Surrogate-model predictions

La2O3 (space group P-3m1), interstitially diffusing Si [+2], hexagonal by ML-estimated r2SCAN → long-range migration barrier 1.58 eV
polar orthorhombic HfO2, interstitially diffusing Co [+1] by ML-HSE06 → migration enthalpy 2.05 eV
4H-SiC, Al_Si-I_Si pair by estimated HSE06 (remark: shallow levels aren't counted) → transition level above valence band (+1/0) 1.67 eV
diamond, substitutional Nb on the C site and P at a site normally held by C side by side by surrogate HSE06 (remark: shallow levels aren't counted) → location of ε(0/-1) above the valence band edge 4.76 eV
2H-WSe2 (space group P63/mmc), Ge_W-Sr_W pair by estimated HSE06 (remark: shallow levels aren't counted) → charge transition level (-1/-2) below the conduction band minimum 0.62 eV
β-Si3N4, one C atom in an interstitial position directly beside P substituting for N by surrogate HSE06 → binding energy (attraction positive) for P_N(+1) + C_i(+2) → P_N–C_i(+3) 0.84 eV
zincite (ZnO), O vacancy adjacent to a single As atom replacing O by ML-HSE06 → binding energy (positive if they attract) (between neutral defects) 0.83 eV
SiGe, ordered as zinc blende (the real alloy is random), Sb atom occupying a Si site next to a H interstitial by ML-predicted HSE06 (remark: shallow levels aren't counted) → ε(+2/0) − E_V 0.06 eV
Si (space group Fd-3m), Ni on the Si site paired with a Si vacancy, q = -2, diamond-cubic by estimated HSE06 → kinetic barrier to long-range diffusion 1.53 eV
HfZrO4 (space group Pc), complex of a Na_Hf substitution and substitutional tellurium on the oxygen sublattice, an ordered alloy by surrogate HSE06 → binding energy (positive if they attract) (Na_Hf(-3) + Te_O(+2) → Na_Hf–Te_O(-1)) 2.3 eV
wurtzite GaN, Cd on the Ga sublattice and interstitial Na on neighbouring sites by ML-estimated HSE06 → binding energy (attraction positive) for Cd_Ga(0) + Na_i(+1) → Cd_Ga–Na_i(+1) 0.21 eV
2H-WS2 (space group P63/mmc), vacancy of S next to interstitial Ni by ML-estimated HSE06 → stabilization energy of the pair in v_S(-1) + Ni_i(0) → v_S–Ni_i(-1) 1.06 eV
monoclinic ZrO2, nearest-neighbor pair of lithium replacing a zirconium atom and a lithium atom occupying a zirconium site by ML-HSE06 → binding energy of the complex formed via Li_Zr(0) + Li_Zr(0) → Li_Zr–Li_Zr(0) 1.36 eV
fluorite CeO2, C in place of one O atom next to a Cr interstitial by surrogate HSE06 (remark: shallow levels aren't counted) → ε(+2/+1) − E_V 2.36 eV
bixbyite In2O3 (space group Ia-3), interstitial N paired with Ga on the In sublattice at nearest-neighbour distance by ML-predicted HSE06 (remark: shallow levels aren't counted) → E(0/-1) − E_VBM 2.44 eV
bixbyite Sc2O3, complex of P substituting for O and a Sc vacancy by ML-predicted HSE06 (remark: shallow levels aren't counted) → +2/0 level relative to the VBM 2.58 eV